Estimated by a model fitted to DFT

1. rock salt-type KCl(110) covered by Au(111): ML-r²SCAN+rVV10 (remark: this method failed a lab check: a work of adhesion's change between two substrates) separation work 0.44 J m⁻²
2. LaPt₂(111)/HoTl(111) junction: ML-r²SCAN+rVV10 ideal work of separation (W_sep) 3.02 J m⁻²
3. Ti(0001) on BaO-ended BaSnO3(001) (cubic perovskite structure): ML-r²SCAN+rVV10 (remark: this method failed a lab check: a work of adhesion's change between two substrates) separation work 1.58 J m⁻²
4. Li₂Te(110)/SiC₂N₄(100) junction: ML-r²SCAN+rVV10 ideal work of separation (W_sep) 0.94 J m⁻²
5. spinel-type MgAl₂O₄(001) covered by Mo(110): ML-r²SCAN+rVV10 (remark: this method failed a lab check: a work of adhesion's change between two substrates) separation work 1.2 J m⁻²
6. BN(0001) (layered boron nitride type) covered by AgMg(110): ML-r²SCAN+rVV10 (remark: this method failed its lab check) separation work 0.3 J m⁻²
7. Lu₂WO₆(100)/c-BN(110) junction: ML-r²SCAN+rVV10 ideal work of separation (W_sep) 0.96 J m⁻²
8. NiAl(110) on HfSiO4(100) (zircon structure): ML-r²SCAN+rVV10 (remark: this method failed a lab check: a work of adhesion's change between two substrates) separation work 0.82 J m⁻²
9. NbTe₄(111)/YB₁₂(111) junction: ML-r²SCAN+rVV10 ideal work of separation (W_sep) 1.62 J m⁻²
10. Au(111) on B-ended ScB2(11−21) (aluminium diboride structure): ML-r²SCAN+rVV10 (remark: this method has passed no lab check, and failed one on pairs that react) separation work 2.91 J m⁻²
11. NiSi₂(111)/V₃Ge(111) junction: ML-r²SCAN+rVV10 ideal work of separation (W_sep) 4.1 J m⁻²
12. TmAu(110)/ferroelectric orthorhombic HfO₂(100) junction: ML-r²SCAN+rVV10 (remark: this method failed a lab check: work of separation) ideal work of separation (W_sep) 1.81 J m⁻²
13. Sc₂Te₃(001)/Cu₂S(101) junction: ML-r²SCAN+rVV10 ideal work of separation (W_sep) 0.6 J m⁻²
14. Cr₂AlC(0001)/Li₃As(101̄0) junction: ML-r²SCAN+rVV10 (remark: this method failed a lab check: work of separation) ideal work of separation (W_sep) 1.74 J m⁻²
15. Pm-3n Cr3Si(110) on Im-3m Ta(100): ML-r²SCAN+rVV10 ideal work of separation (W_sep) 5.24 J m⁻²
16. PbI₂(0001) [4H polytype]/Ge(100) junction: ML-r²SCAN+rVV10 ideal work of separation (W_sep) 0.26 J m⁻²
17. Ti(101̄0)/Cu₂ZnSiS₄(010) junction: ML-r²SCAN+rVV10 (remark: this method failed a lab check: work of separation) ideal work of separation (W_sep) 2.18 J m⁻²
18. TbTe(100)/CaO₂(001) junction: ML-r²SCAN+rVV10 (remark: this method failed a lab check: work of separation) ideal work of separation (W_sep) 2.63 J m⁻²
19. LaGa₂(0001)/GdScO₃(110) junction: ML-r²SCAN+rVV10 (remark: this method failed a lab check: work of separation) ideal work of separation (W_sep) 1.57 J m⁻²
20. C2/m TaSb2(10-1) on P63/mmc La(0001): ML-r²SCAN+rVV10 ideal work of separation (W_sep) 2.36 J m⁻²
21. I-42d CuInSe2(110) on F-43m CuBr(110): ML-r²SCAN+rVV10 ideal work of separation (W_sep) 0.67 J m⁻²
22. Co2Si-type Ni₂Si(100) covered by Sn(100): ML-r²SCAN+rVV10 (remark: this method has passed no lab check, and failed one on pairs that react) separation work 2.12 J m⁻²
23. MgCu₂(110)/NbGe₂(101̄0) junction: ML-r²SCAN+rVV10 ideal work of separation (W_sep) 3.11 J m⁻²
24. MgAu(111)/La₂TiO₅(001) junction: ML-r²SCAN+rVV10 (remark: this method failed a lab check: work of separation) ideal work of separation (W_sep) 1.59 J m⁻²